Calculated results with some random noise added

| Crystal | Symmetry | Case | Theory | Remark | Result |
|---|---|---|---|---|---|
| alpha-alumina | - | Ca_Al–Y_Al pair | approximate HSE06 hybrid DFT | - | pair binding energy (Ca_Al^{0} + Y_Al^{0} ⇌ (Ca_Al-Y_Al)^{0}, energy cost of separating the pair) 0.35 eV |
| monoclinic hafnium oxide | P21/c, no. 14 | Ca_Hf–In_Hf pair | approximate HSE06 hybrid DFT | the host may rearrange around Ca_Hf–In_Hf(0); the host may rearrange around Ca_Hf(0) | pair binding energy (Ca_Hf^{0} + In_Hf^{0} ⇌ (Ca_Hf-In_Hf)^{0}, energy cost of separating the pair) 0.51 eV |
| β-silicon nitride | - | C_N–C_Si pair | approximate HSE06 hybrid DFT | - | pair binding energy (C_N^{1+} + C_Si^{0} ⇌ (C_N-C_Si)^{1+}, energy cost of separating the pair) 1.24 eV |
| beta-gallium oxide | - | Si_Ga–Sn_Ga pair | approximate HSE06 hybrid DFT | - | pair binding energy (Fermi level at the host's own trapped hole's level, energy cost of separating the pair) -0.1 eV |
| baddeleyite (zirconia) | - | La_Zr–Nb_Zr pair | approximate HSE06 hybrid DFT | - | pair binding energy (EF at midgap, energy cost of separating the pair) 0.63 eV |
| Ge (germanium) | - | Bi_Ge–In_Ge pair | approximate HSE06 hybrid DFT | - | pair binding energy (Bi_Ge^{1+} + In_Ge^{1-} ⇌ (Bi_Ge-In_Ge)^{0}, energy cost of separating the pair) 0.97 eV |